monoclinic RhAcO2(O2) in Cm, #8; ML-r²SCAN; static permittivity: 25.3
In3AlP4 in P-43m, P on In's site; ML-r²SCAN with HSE06 band edges (remark: further charges may be stable); transition level above valence band (0/-1): 1.85 eV
tetragonal Zn5CrCSN6 in I-4m2, #119; ML-r²SCAN+rVV10; mean electron mass: 1.64 electron masses
Pm-3m ZrIr3(111) on C2/m Ga2O3(100); ML-r²SCAN+rVV10 with HSE06 band edges (remark: this method failed a lab check); electron barrier: 0.36 eV
tetragonal LaMgMnSn2(001) in P4/nmm, #129; ML-r²SCAN; work function: 3.26 eV
monoclinic Na8PdGa7O16 in C2/m, #12; ML-r²SCAN; predicted band gap: 1.07 eV
C7H9N2O4P in P-1, (010) surface; ML-r²SCAN+rVV10; surface energy: 0.15 J/m²
LaIr5/β-Ga2O3(-201) contact; ML-r²SCAN; interface energy: -0.53 J/m²
BiO4 in P-43n, (311) surface; ML-r²SCAN+rVV10; surface energy: 0.28 J/m²
non-crystalline W50Hf37Fe10Ti3 (at.%); ML-r²SCAN (remark: a learned potential made the glass); formation energy: 0.23 eV/atom
I4/mmm In(001) on Pm-3m LaMg(100); ML-r²SCAN+rVV10 (remark: this method failed a lab check); work of separation: 2.03 J/m²
R-3m SrSn2As2(0001) on Pm-3m YZn(100); ML-r²SCAN+rVV10 (remark: this method failed a lab check); work of separation: 1.74 J/m²